trigonal Te (10-10)/orthorhombic perovskite KNbO3 (010) interface, lattice match 2 by ML-r2SCAN+rVV10 with HSE06 band edges -> VBM of Te relative to KNbO3 2.78 eV